# Surrogate-model predictions for real and hypothetical materials (not calculations)

With ML-r²SCAN+rVV10, we obtain for Li$_2$Mn$_3$Cr$_3$Ni$_4$Te$_8$Se$_4$ in P2/m an elastic constant (C66) of 28 GPa. Calculations on Ra$_4$Sr$_6$Y$_2$In$_3$ in Pmc2$_1$ with ML-r²SCAN+rVV10 yield an elastic constant (C66) of 12 GPa. Calculations on Bi2InNO7 in Imma with ML-r²SCAN yield an elastic constant (C66) of 40 GPa. Calculations on orthorhombic UH4Bi(HAsO3)2 in Cmc21, orthorhombic with ML-r²SCAN+U+rVV10 yield an elastic constant (C66) of 14 GPa. With ML-r²SCAN+U, we obtain for Ca$_2$NbAlO$_6$ in P$\bar{1}$ an elastic constant (C66) of 99 GPa. Calculations on PtAg3Au4 in I4/mmm with ML-r²SCAN yield an elastic constant (C66) of 37 GPa. Calculations on Y2ScNi9 in C2/c with ML-r²SCAN yield an elastic constant (C66) of 65 GPa. Calculations on ZnMnNbSe$_4$ in Imma with ML-r²SCAN yield an elastic constant (C66) of 17 GPa. With ML-r²SCAN, we obtain for Hf$_3$Si$_5$ in Fdd2 an elastic constant (C66) of 102 GPa. Calculations on Mn$_2$Cl$_3$F in Amm2 with ML-r²SCAN+U yield an elastic constant (C66) of 21 GPa. With ML-r²SCAN, we obtain for Y2CuS4 in P43212 an elastic constant (C66) of 28 GPa. Calculations on Mo$_4$P in Immm with ML-r²SCAN yield an elastic constant (C66) of 123 GPa. Calculations on Ta$_4$FeSb in P4/mcc with ML-r²SCAN yield an elastic constant (C66) of 93 GPa. Calculations on Ba$_2$NbWO$_6$ in C2/m with ML-r²SCAN+U yield an elastic constant (C66) of 55 GPa. Calculations on Nd$_3$Lu$_3$Mn$_{23}$ in I4mm with ML-r²SCAN yield an elastic constant (C66) of 52 GPa. Calculations on ErRhSb3 in Cmcm with ML-r²SCAN yield an elastic constant (C66) of 33 GPa. With ML-r²SCAN, we obtain for Ca2Pd2InAl3 in Cm an elastic constant (C66) of 33 GPa. Calculations on Gd$_4$Zr$_3$O$_{12}$ in P1 with ML-r²SCAN yield an elastic constant (C66) of 84 GPa. Calculations on Au2InGeS4 in Pmn21 with ML-r²SCAN+rVV10 yield an elastic constant (C66) of 13 GPa. Calculations on RuPt5 in Cmmm with ML-r²SCAN yield an elastic constant (C66) of 111 GPa. Calculations on LiLaOTe in P4/nmm with ML-r²SCAN+rVV10 yield an elastic constant (C66) of 42 GPa. With ML-r²SCAN, we obtain for Sr$_2$Mg$_5$Zn$_4$ in C2/m an elastic constant (C66) of 26 GPa. Calculations on Mg$_2$BP$_2$F in Pnma with ML-r²SCAN yield an elastic constant (C66) of 33 GPa. Calculations on Sb2La2Cu in P4/mmm with ML-r²SCAN yield an elastic constant (C66) of 45 GPa.